Estimated by a model fitted to DFT

Task: estimate the surrogate r2SCAN+rVV10 result for FeRh (100) (Pm-3m) on top of GaN (100) (F-43m) (remark: this method failed a lab check: work of separation).
Answer: ideal work of separation 4.09 J m⁻²

Q: What does surrogate r2SCAN+rVV10 give for P21/m PbTi3O7(001) on Ibam Ba2ZnAs2(110)?
A: The ideal work of separation is 0.94 J m⁻².

Task: estimate the surrogate r2SCAN+rVV10 result for Fm-3m LaBi(100) on I4/mcm V5Si3(100).
Answer: ideal work of separation 2.34 J m⁻²

Task: estimate the surrogate r2SCAN+rVV10 result for In (001) (I4/mmm) on top of Gd2BiO2 (101) (I4/mmm).
Answer: ideal work of separation 0.72 J m⁻²

Q: What does surrogate r2SCAN+rVV10 give for NbO (100) (Pm-3m) on top of ZrS (001) (P4/nmm)?
A: The ideal work of separation is 1.63 J m⁻².

Q: What does surrogate r2SCAN+rVV10 give for the V-terminated VB2 (0001) (aluminium diboride type)/Au (111) interface (remark: this method has passed no lab check, and failed one on pairs that react)?
A: The ideal work of separation is 4.3 J m⁻².

Task: estimate the surrogate r2SCAN+rVV10 result for Na (111) (Im-3m) on top of ScAl3 (111) (Pm-3m).
Answer: ideal work of separation 0.99 J m⁻²

Task: estimate the surrogate r2SCAN+rVV10 result for Cr2AlC (10-10) (P63/mmc) on top of BaSnO3 (110) (Pm-3m) (remark: this method failed a lab check: work of separation).
Answer: ideal work of separation 1.88 J m⁻²

Task: estimate the surrogate r2SCAN+rVV10 result for Ca (110) (Fm-3m) on top of La (111) (Fm-3m).
Answer: ideal work of separation 1.2 J m⁻²

Task: estimate the surrogate r2SCAN+rVV10 result for P21/c PrCuS2(001) on Cmcm CaPtO3(010).
Answer: ideal work of separation 2.5 J m⁻²

Task: estimate the surrogate r2SCAN+rVV10 result for R-3m RbTbS2(0001) on Fm-3m NaBr(110).
Answer: ideal work of separation 0.19 J m⁻²

Task: estimate the surrogate r2SCAN+rVV10 result for ErMg (111) (Pm-3m) on top of TiSb2 (112) (I4/mcm).
Answer: ideal work of separation 2.65 J m⁻²